Estimates from a network trained on simulations (not simulated directly)

We ran ML-r2SCAN+rVV10 on a-Si<sub>0.81</sub>Zn<sub>0.11</sub>Al<sub>0.08</sub>O<sub>1.85</sub> (remark: a learned potential made the glass) and found that its Young's modulus is 65 GPa.